## ScGa3N4 [Cm]
ML-DFT-HSE06 results
ε_∞: 5.37

## Fe(BrH3)2C2O4 [C2/c]
ML-DFT-HSE06 results
ε_∞: 2.70

## MgAlRhO4 [Amm2]
ML-DFT-r2SCAN results
ε_∞: 4.52

## 1T-Li2NiO2
ML-DFT-HSE06 results
ε_∞: 3.53

## Ba2YCu5S6 [C2/m]
ML-DFT-r2SCAN results
high-frequency dielectric constant ε_∞ (r2SCAN): 7.23

## ZnMnP2O7 [C2]
ML-r2SCAN+U and HSE06 results
ε_∞: 2.93

## Cd5(BO3)3Br [Cm]
ML-DFT-HSE06 results
ε_∞: 3.47

## MgNiFe2Mo2O8 [P2_1]
ML-DFT-HSE06 results
ε_∞: 5.17

## BaCuBTe3 [P2_1]
ML-DFT-HSE06 results
ε_∞: 6.81

## CsRa2Co2F9 [R-3]
ML-r2SCAN+U+rVV10 and HSE06 results
ε_∞: 2.45

## AlAg2BSe4 [P-1]
ML-DFT-r2SCAN results
ε_∞: 6.80

## NaCaGe3Se4S3 [P222]
ML-DFT-r2SCAN results
high-frequency dielectric constant ε_∞ (r2SCAN): 5.50

## GePtO4 [Pbca]
ML-DFT-HSE06 results
ε_∞: 5.91

## Nb4Zn2Ag2O15 [P21/c]
ML-r2SCANh results
ε_∞: 6.59

## Fe2TaAl [Fm-3m]
ML-DFT-HSE06 results
ε_∞: 21.2

## La2OSe2 [P2_1/c]
ML-DFT-HSE06 results
ε_∞: 6.09

## Ba2Sr2BiSbO [I4mm]
ML-DFT-HSE06 results
ε_∞: 7.71

## AuAlWO6 [Pbcm]
ML-HSE06, on the structure from r2SCAN+U results
ε_∞: 4.74

## LiVO2 [Cmc2_1]
ML-DFT-r2SCAN results
ε_∞: 5.84

## In(OH)2Cl [P21/m]
ML-HSE06, on the structure from r2SCANh results
ε_∞ (HSE06): 3.07

## Ca7CuPt2O12 [C2]
ML-DFT-HSE06 results
ε_∞: 4.09

## InSn2SbRuO8 [C222_1]
ML-DFT-HSE06 results
ε_∞: 5.84

## KMgAsO4·6H2O [Pmn21]
ML-DFT-r2SCAN results
high-frequency dielectric constant ε_∞ (r2SCAN): 2.31

## ferric arsenate [Cmcm]
ML-DFT-HSE06 results
ε_∞: 3.96